La2YAlCl3 [P4/mmm], (100) slab
functional: an ML model of the study of adsorption in HSE06 (starting from r2SCAN+rVV10's structures)
CO adsorption energy (HSE06): -1.39 eV

FePd on amorphous SiO2
functional: ML-r2SCAN meta-GGA
remark: a learned potential made the glass; this method failed a lab check
effective work function of the metal on the dielectric: 4.53 eV

AlFe$_{4}$Mn$_{4}$Ni$_{3}$ [P$\bar{3}$m1, #164]
functional: ML-PBEsol + spin-orbit coupling
resistivity ρ at 300 K: 30.1 μΩ cm

amorphous La-Si-Y-O-N (cation ratio La:Si:Y = 55:40:5, N/(N+O) = 0.11)
functional: ML-r2SCAN+rVV10
remark: a learned potential made the glass
E: 83 GPa